# ML estimates for possibly hypothetical materials

With ML-DFT (r2SCAN), we obtain for La4AlB3S12 (space group I4mm) a refractive index of 2.5.

Calculations on TlScTe2O8 (space group P-3m1) with ML-DFT (r2SCAN) yield a refractive index of 1.8.

Calculations on Mg4SSe3 (space group P-43m) with ML-hybrid DFT (HSE06) yield a refractive index of 2.0.

Calculations on Ga5Te4MoAs3W2Se5 (space group P-1) with ML-hybrid DFT (HSE06) yield a refractive index of 3.2.

Calculations on BaSr3Zn4As4F4 (space group I4/mcm) with ML-hybrid DFT (HSE06) yield a refractive index of 2.6.

With ML-hybrid DFT (HSE06), we obtain for TmLuS4 (space group R-3) a refractive index of 2.4.

Calculations on Sr2Tl2OSe2F2 (space group P-1) with ML-r2SCAN+U and HSE06 yield a refractive index of 2.4.

With ML-hybrid DFT (HSE06), we obtain for Pd3SnO8 (space group C2/m) a refractive index of 2.6.

With ML-DFT (r2SCAN), we obtain for CaBiAl3O7 (space group Cmm2) a refractive index of 1.9.

Calculations on Ba3P2 (space group Pbca) with ML-hybrid DFT (HSE06) yield a refractive index of 2.7.

Calculations on InSnTaF6 (space group P1) with ML-hybrid DFT (HSE06) yield a refractive index of 1.8.

Calculations on Mg2PbSe4 (space group Pnma) with ML-hybrid DFT (HSE06) yield a refractive index of 2.6.

Calculations on CaMgGe2O6 (space group C2/c) with ML-hybrid DFT (HSE06) yield a refractive index of 1.8.

Calculations on AgZr2(PO4)3 (space group R-3c) with ML-DFT (r2SCAN) yield a refractive index of 1.7.

With ML-DFT (r2SCAN), we obtain for Ag2Al2Se3S (space group C2) a refractive index of 2.4.

Calculations on GdS2 (space group P21/c) with ML-hybrid DFT (HSE06) yield a refractive index of 2.8.